Estimated by a model fitted to DFT

{"compound": "cubic holmium monotelluride (100)/trigonal SrMg₂As₂(101̄1)", "method": "estimated r2SCAN+rVV10", "remark": "this method failed a lab check: work of separation", "work of separation [J/m2]": 0.76}
{"compound": "hexagonal carbon(0001)/cubic zinc sulfide (111)B", "method": "estimated r2SCAN+rVV10", "remark": "this method failed a lab check: work of separation", "work of separation [J/m2]": 0.31}
{"compound": "CuZn(110) on Sr-ended SrHfO3(101) (orthorhombic perovskite structure)", "method": "estimated r2SCAN+rVV10", "remark": "this method failed a lab check: a work of adhesion's change between two substrates", "work of separation [J/m2]": 1.05}
{"compound": "monoclinic bismuth scandate (010)/perovskite lanthanum lutetium oxide (001)", "method": "estimated r2SCAN+rVV10", "work of separation [J/m2]": 2.65}
{"compound": "tetragonal Si₃Ge(110) [diamond structure (100)]/rock-salt lutetium nitride (100)", "method": "estimated r2SCAN+rVV10", "work of separation [J/m2]": 1.59}
{"compound": "fcc gold(110)/bcc molybdenum(110)", "method": "estimated r2SCAN+rVV10", "work of separation [J/m2]": 3.49}
{"compound": "B₂₇-TiB(001)/c-BN(110)", "method": "estimated r2SCAN+rVV10", "remark": "this method failed a lab check: work of separation", "work of separation [J/m2]": 2.09}
{"compound": "fcc rhodium(110)/tetragonal Ta₂Ni(211)", "method": "estimated r2SCAN+rVV10", "work of separation [J/m2]": 6.26}
{"compound": "hexagonal dihafnium sulfide (0001)/trigonal zirconium ditelluride (0001)", "method": "estimated r2SCAN+rVV10", "work of separation [J/m2]": 1.89}
{"compound": "orthorhombic Ba₂ZnBi₂(010)/ferroelectric orthorhombic zirconia(100)", "method": "estimated r2SCAN+rVV10", "work of separation [J/m2]": 0.82}
{"compound": "cubic BaNbO₃(100)/fcc aluminum(111)", "method": "estimated r2SCAN+rVV10", "work of separation [J/m2]": 1.48}
{"compound": "cubic Mo₃Ge(100)/cubic magnesium ditelluride (100)", "method": "estimated r2SCAN+rVV10", "remark": "this method failed a lab check: work of separation", "work of separation [J/m2]": 2.37}
{"compound": "hexagonal molybdenum monocarbide (112̄0)/hexagonal palladium silicide (0001)", "method": "estimated r2SCAN+rVV10", "work of separation [J/m2]": 3.45}
{"compound": "I4/mmm HfH2(101) on Cmcm NiB(110)", "method": "estimated r2SCAN+rVV10", "work of separation [J/m2]": 3.4}
{"compound": "P63/mmc Ti2AlN(10-10) on P-3m1 TiSe2(0001)", "method": "estimated r2SCAN+rVV10", "work of separation [J/m2]": 1.06}
{"compound": "Fm-3m Pd(100) on P4/nmm TaMoN(001)", "method": "estimated r2SCAN+rVV10", "work of separation [J/m2]": 2.9}
{"compound": "tantalum(110)/hafnium disilicide (111) interface", "method": "estimated r2SCAN+rVV10", "remark": "this method has passed no lab check, and failed one on pairs that react", "work of separation [J/m2]": 4.17}
{"compound": "marcasite-type copper diselenide (010)/orthorhombic Ir₂Si(100)", "method": "estimated r2SCAN+rVV10", "work of separation [J/m2]": 2.28}
{"compound": "rhombohedral arsenic(0001)/scheelite-type CaZnF₄(112)", "method": "estimated r2SCAN+rVV10", "remark": "this method failed a lab check: work of separation", "work of separation [J/m2]": 0.44}
{"compound": "trigonal Sb₂Te(0001)/trigonal Ni₂In₃(0001)", "method": "estimated r2SCAN+rVV10", "work of separation [J/m2]": 1.25}
{"compound": "Pm-3m FeRh(100) on P6/mmm VB2(10-12)", "method": "estimated r2SCAN+rVV10", "work of separation [J/m2]": 5.28}
{"compound": "Cmce CoGe2(110) on Pmc21 InGaN2(100) [wurtzite (11-20)]", "method": "estimated r2SCAN+rVV10", "remark": "this method failed a lab check: work of separation", "work of separation [J/m2]": 2.41}
{"compound": "hexagonal tantalum diboride (0001)/orthorhombic disilicon dinitride oxide (100)", "method": "estimated r2SCAN+rVV10", "remark": "this method failed a lab check: work of separation", "work of separation [J/m2]": 3.55}
{"compound": "orthorhombic CaAg(010)/L12 HfIr₃(111)", "method": "estimated r2SCAN+rVV10", "work of separation [J/m2]": 2.56}
{"compound": "tetragonal CoGa₃(001)/tetragonal tungsten disilicide (001)", "method": "estimated r2SCAN+rVV10", "work of separation [J/m2]": 3.35}
{"compound": "rhombohedral trinickel diselenide (101̄1)/rhombohedral NaScO₂(101̄1)", "method": "estimated r2SCAN+rVV10", "remark": "this method failed a lab check: work of separation", "work of separation [J/m2]": 0.55}
{"compound": "antimony(0001)/Sc-terminated scandium diboride (0001) interface", "method": "estimated r2SCAN+rVV10", "remark": "this method has passed no lab check, and failed one on pairs that react", "work of separation [J/m2]": 1.6}
{"compound": "δ-Ni₂Si(100)/hexagonal Nb₄AlC₃(0001)", "method": "estimated r2SCAN+rVV10", "work of separation [J/m2]": 4.43}
{"compound": "P63mc MoN(10-10) on F-43m AlAs(100)", "method": "estimated r2SCAN+rVV10", "remark": "this method failed a lab check: work of separation", "work of separation [J/m2]": 2.23}
{"compound": "vanadium(110)/palladium monosilicide (111) interface", "method": "estimated r2SCAN+rVV10", "remark": "this method has passed no lab check, and failed one on pairs that react", "work of separation [J/m2]": 4.11}
{"compound": "tetragonal titanium aluminide (001)/β-ThCl₄(001)", "method": "estimated r2SCAN+rVV10", "remark": "this method failed a lab check: work of separation", "work of separation [J/m2]": 1.16}
{"compound": "rock-salt neodymium nitride (100)/rock-salt sodium iodide (100)", "method": "estimated r2SCAN+rVV10", "work of separation [J/m2]": 0.36}